Estimated by a model fitted to DFT

estimated HSE06 run on InGaZnO4 in P2/m, first-neighbour pair formed by the P_Ga substitutional defect and Y substituting for Ga, an ordered alloy finished: binding energy of the pair in charge state +2 = 0.26 eV
surrogate HSE06 run on zinc-blende InP, interstitial N paired with a Na interstitial finished: binding energy (attraction positive) for N_i(+1) + Na_i(+1) → N_i–Na_i(+2) = 0.02 eV
estimated HSE06 run on β-Si3N4, nearest-neighbour pair of the In_Si substitutional defect and a single Si vacancy finished: energy gain upon In_Si(-1) + v_Si(-3) → In_Si–v_Si(-4) = -0.92 eV
ML-predicted HSE06 run on wurtzite GaN in P63mc, single Cu atom replacing Ga paired with Sn on the Ga sublattice at nearest-neighbour distance finished: binding energy for all-neutral constituents = 3.02 eV
ML-HSE06 run on zinc-blende GaAs, nearest-neighbour pair of the Ti_Ga substitutional defect and Mg on the Ga sublattice finished: pair binding energy at total charge 0 = 0.34 eV
ML-estimated HSE06 run on diamond cubic Si in Fd-3m, substitutional Ag on the Si sublattice next to Ge substituting for Si finished: binding energy (positive if they attract) (Fermi level at the valence band's top) = 0.14 eV
ML-estimated HSE06 run on HfSiO4 in I41/amd, Sc at a site normally held by Hf and Sc on the Hf sublattice side by side finished: pair binding energy (Sc_Hf(0) + Sc_Hf(0) → Sc_Hf–Sc_Hf(0)) = 0.5 eV
estimated HSE06 run on wurtzite AlN in P63mc, As on N's site next to Fe on Al's site finished: defect-pair binding energy for As_N(+2) + Fe_Al(0) → As_N–Fe_Al(+2) = 1.22 eV
ML-HSE06 run on In0.5Ga0.5As, with In and Ga in alternate (001) planes (the real alloy is mostly random), nearest-neighbor pair of Hf on the In site and Al substituting for In finished: binding energy associated with Al_In(0) + Hf_In(+1) → Al_In–Hf_In(+1) = -0.05 eV
ML-estimated HSE06 run on 2H-MoS2, Ga on S's site next to N on S's site finished: Fermi-level-dependent binding energy at the conduction band's bottom = 0.06 eV
estimated HSE06 run on Hf0.5Zr0.5O2 in hafnia's polar orthorhombic form, with Hf and Zr in alternate (001) planes, Ta occupying one Hf site and O occupying one Hf site on neighbouring sites finished: complex binding energy, O_Hf(-4) + Ta_Hf(+1) → O_Hf–Ta_Hf(-3) = 1.09 eV
ML-predicted HSE06 run on zircon (ZrSiO4), Ca on Zr's site next to Fe on Zr's site finished: binding energy associated with Ca_Zr(0) + Fe_Zr(0) → Ca_Zr–Fe_Zr(0) = 0.7 eV